compound & symmetry & theory & static dielectric constant \\
\hline
triclinic Ba$_{4}$Al$_{3}$Si$_{3}$MoH$_{3}$O$_{19}$ & P1, #1 & ML-DFT-r2SCAN & 8.9 \\